Al3Sc (111)–monazite-type LaPO4 (010) interface / ML-r²SCAN+rVV10 (remark: this method failed a lab check) / separation work: 0.62 J m-2
Si0.54Mg0.33La0.13O1.605 glass / ML-HSE (remark: a learned potential made the glass) / estimated E_g (with band tails): 5.60 eV
V40Ga7CuGe16 (P4/mmm) / ML-r²SCAN / shear modulus: 96 GPa
CaCdGa (Pnma) / ML-r²SCAN+rVV10 / estimated VBM–CBM gap: 0.00 eV
Ti (0001)–monolayer BiOBr interface / ML-r²SCAN+rVV10 / energy per unit area to separate the interface into unrelaxed slabs: 2.52 J m-2
ordered MnGa0.5In0.5 (Imm2, #44), (010) slab / ML-r²SCAN / workfunction: 4.35 eV
Ga0.25In0.75As/AlSb0.1875As0.8125 heterostructure on a (001) InAs substrate / ML-HSE06+SOC (remark: this method failed a lab check) / E_c(AlAs0.8125Sb0.1875) - E_c(In0.75Ga0.25As): 0.85 eV
Au3Pt5 intermetallic (P4/mmm, #123), (001) slab / ML-r²SCAN / workfunction: 5.33 eV
I-42m Cu2ZnGeS4(110) on C2/c SrAl4O7(001) / ML-r²SCAN+rVV10 (remark: this method failed a lab check) / ideal work of separation (W_sep): 0.98 J m-2
Al0.1875Ga0.8125N/ZnO on AlN(0001) / ML-HSE06+SOC (remark: this method failed a lab check) / E_v(Al0.1875Ga0.8125N) - E_v(ZnO): -0.27 eV
monolayer GeSe on Sb(0001) / ML-r²SCAN+rVV10 with HSE06 band edges (remark: this method failed a lab check) / n-type barrier height: 1.05 eV
Zn2SeS (Fm-3m) / ML-r²SCAN / electronic dielectric constant: 7.75
TlY(AsO4)2 (I-4m2, #119) / ML-r²SCAN / static relative permittivity: 11.4
MgAl2S2Se2 (P6_3mc, #186) / ML-HSE / estimated VBM–CBM gap: 2.52 eV
ScHf6Ir7Ge7 (scandium hafnium iridium germanide) (R3, #146), neutral Vac_Hf, Hf-rich chemical potentials / ML-r²SCAN / ΔE_f: 4.34 eV
Co3Si on an a-ZrO2 substrate / ML-r²SCAN (remark: a learned potential made the glass; this method failed a lab check) / effective work function (EWF): 4.33 eV
In0.25Al0.6875Ga0.0625As/Ge0.03125Si0.96875 heterostructure on a (110) InP substrate / ML-HSE06+SOC (remark: this method failed a lab check) / E_v(In0.25Al0.6875Ga0.0625As) - E_v(Si0.96875Ge0.03125): -0.36 eV
Pd3Ti on an a-SiO2 substrate / ML-r²SCAN (remark: a learned potential made the glass) / work per unit area to separate the interface without relaxation: 0.64 J m-2
β-Ga0.75Al1.25O3/β-Al1.25In0.5Ga0.25O3 heterostructure on a (001) β-Al0.75In0.5Ga0.75O3 substrate / an ML model of a dielectric-dependent hybrid+SOC (remark: this method failed a lab check) / E_v(β-Al1.25Ga0.75O3) - E_v(β-Al1.25In0.5Ga0.25O3): -0.01 eV
Li6Cu8PdAu9 (P2/c) / ML-r²SCAN / shear modulus: 33.3 GPa
Ti3Re2Ga intermetallic (P4/mmm, #123) / ML-r²SCAN / ω_p: 4.13 eV
AcTh2GeN5 (I4/mcm, #140) / ML-HSE / electronic dielectric constant: 7.24
In0.8125Ga0.1875As0.875Sb0.125/In0.1875Al0.8125As0.25Sb0.75 on InAs(001) / ML-HSE06+SOC (remark: this method failed a lab check) / E_c(In0.1875Al0.8125As0.25Sb0.75) - E_c(In0.8125Ga0.1875As0.875Sb0.125): 1.33 eV
InAl2TiO6 (P1) / ML-r²SCAN+U / hole effective mass m_p*: 15.0 m_0